{"formula": "P4mm BaTiO3(100) on C2 BaTi2O5(10-1)", "xc": "ML-r2SCAN+rVV10 with HSE06 band edges", "band offset VBM(BaTiO3) − VBM(BaTi2O5) [eV]": -0.10}
{"formula": "F-43m InSb(111)A on R-3m CuInO2(11-20)", "xc": "ML-r2SCAN+rVV10 with HSE06 band edges", "band offset VBM(InSb) − VBM(CuInO2) [eV]": 1.28}
{"formula": "Fd-3m ZnFe2O4(110) on P-4m2 Ga2AsP(112) [zincblende (110)]", "xc": "ML-r2SCAN+rVV10 with HSE06 band edges", "band offset VBM(ZnFe2O4) − VBM(Ga2AsP) [eV]": -1.75}
{"formula": "SiO2(100) [P41212] on SrMoO4(001) [I41/a]", "xc": "ML-r2SCAN+rVV10 with HSE06 band edges", "band offset VBM(SiO2) − VBM(SrMoO4) [eV]": -0.09}
{"formula": "CaO(100) [Fm-3m] on SnSe(100) [Pnma], fit 2", "xc": "ML-r2SCAN+rVV10 with HSE06 band edges", "band offset VBM(CaO) − VBM(SnSe) [eV]": -1.85}
{"formula": "AlN(10-10) [P63mc] on SrGeTeO6(0001) [P312]", "xc": "ML-r2SCAN+rVV10 with HSE06 band edges", "band offset VBM(AlN) − VBM(SrGeTeO6) [eV]": 1.91}
{"formula": "CdSe(110) [F-43m] on ZnSb(001) [Pbca]", "xc": "ML-r2SCAN+rVV10 with HSE06 band edges", "band offset VBM(CdSe) − VBM(ZnSb) [eV]": -1.32}
{"formula": "PbTe(110) [Fm-3m] on BaTiO3(100) [P4mm]", "xc": "ML-r2SCAN+rVV10 with HSE06 band edges", "band offset VBM(PbTe) − VBM(BaTiO3) [eV]": 2.78}
{"formula": "CsS(011) [Immm] on InP(110) [F-43m]", "xc": "ML-r2SCAN+rVV10 with HSE06 band edges", "band offset VBM(CsS) − VBM(InP) [eV]": -0.10}
{"formula": "SiO2(100) [P41212] on MoTe2(0001) [P63/mmc]", "xc": "ML-r2SCAN+rVV10 with HSE06 band edges", "band offset VBM(SiO2) − VBM(MoTe2) [eV]": -3.40}
{"formula": "PrSF(001) [P4/nmm] on Si(100) [Fd-3m], fit 4", "xc": "ML-r2SCAN+rVV10 with HSE06 band edges", "remark": "4f levels left out", "band offset VBM(PrSF) − VBM(Si) [eV]": -1.86}
{"formula": "P42/nmc ZrO2(001) on F-43m InP(110)", "xc": "ML-r2SCAN+rVV10 with HSE06 band edges", "band offset VBM(ZrO2) − VBM(InP) [eV]": -3.22}
{"formula": "LiF(100) [Fm-3m] on CaSO4(001) [Cmcm]", "xc": "ML-r2SCAN+rVV10 with HSE06 band edges", "band offset VBM(LiF) − VBM(CaSO4) [eV]": -1.56}
{"formula": "RbCl(110) [Fm-3m] on PtGeSe(010) [Pca21]", "xc": "ML-r2SCAN+rVV10 with HSE06 band edges", "band offset VBM(RbCl) − VBM(PtGeSe) [eV]": -2.08}
{"formula": "Ge2As2Te5(0001) [P-3m1] on ZnO(11-20) [P63mc]", "xc": "ML-r2SCAN+rVV10 with HSE06 band edges", "band offset VBM(Ge2As2Te5) − VBM(ZnO) [eV]": 1.53}
{"formula": "Ca2Ge(001) [Pnma] on InTaO4(010) [P2/c]", "xc": "ML-r2SCAN+rVV10 with HSE06 band edges", "band offset VBM(Ca2Ge) − VBM(InTaO4) [eV]": 4.30}